Machine-learning estimates, not calculations

With ML-predicted r2SCAN+rVV10, we obtain for TiC (100) (Fm-3m) on a CsPbF3 (100) (Pm-3m) substrate (remark: this method failed a lab check: work of separation) a work of separation of 0.8 J/m².
With ML-predicted r2SCAN+rVV10, we obtain for Fd-3m SrPd2(111) on Pm-3n V3Ge(110) a work of separation of 2.7 J/m².
Calculations on DyH2 (110) (Fm-3m) on a MgF2 (100) (P4_2/mnm) substrate with ML-predicted r2SCAN+rVV10 (remark: this method failed a lab check: work of separation) yield a work of separation of 0.7 J/m².
Calculations on NbRu (101) (P4/mmm) on a Ge2ON2 (110) (Cmc2_1) substrate with ML-predicted r2SCAN+rVV10 (remark: this method failed a lab check: work of separation) yield a work of separation of 3.1 J/m².
With ML-predicted r2SCAN+rVV10, we obtain for P-3m1 Ta2C(01-11) on P63/mmc CrSb(10-10) a work of separation of 2.8 J/m².
Calculations on Re (0001) (P6_3/mmc) on a Pt3Si (110) (C2/m) substrate with ML-predicted r2SCAN+rVV10 yield a work of separation of 4.7 J/m².
Calculations on V5Si3 (100) (I4/mcm) on a BaNb4O6 (001) (P4/mmm) substrate with ML-predicted r2SCAN+rVV10 yield a work of separation of 2.4 J/m².
Calculations on V3B2 (100) (P4/mbm) on a Li3Sb (100) (Fm-3m) substrate with ML-predicted r2SCAN+rVV10 (remark: this method failed a lab check: work of separation) yield a work of separation of 2.2 J/m².
Calculations on Ni2Si (001) (Pnma) on a SrZn2P2 (0001) (P-3m1) substrate with ML-predicted r2SCAN+rVV10 (remark: this method failed a lab check: work of separation) yield a work of separation of 2 J/m².
With ML-predicted r2SCAN+rVV10, we obtain for P4/mmm TiAlN2(001) [rock salt (100)] on Fm-3m ErAs(100) a work of separation of 1.8 J/m².
Calculations on ScSi (111) (Cmcm) on a BeO (10-10) (P6_3mc) substrate with ML-predicted r2SCAN+rVV10 (remark: this method failed a lab check: work of separation) yield a work of separation of 0.6 J/m².
Calculations on Fddd TiGe2(010) on I-42d CuAlTe2(001) with ML-predicted r2SCAN+rVV10 (remark: this method failed a lab check: work of separation) yield a work of separation of 1 J/m².
Calculations on CuInSe2 (110) (I-42d) on an As2S3 (010) (P2_1/c) substrate with ML-predicted r2SCAN+rVV10 yield a work of separation of 0.3 J/m².
Calculations on Ni2Ge (100) (Pnma) on a CaZnF4 (001) (I4_1/a) substrate with ML-predicted r2SCAN+rVV10 (remark: this method failed a lab check: work of separation) yield a work of separation of 0.7 J/m².
Calculations on MnAl (001) (P4/mmm) on a KHoS2 (10-14) (R-3m) substrate with ML-predicted r2SCAN+rVV10 (remark: this method failed a lab check: work of separation) yield a work of separation of 1.5 J/m².
Calculations on I41/amd TbVO4(100) on I41/amd TbPO4(100) with ML-predicted r2SCAN+rVV10 yield a work of separation of 1.7 J/m².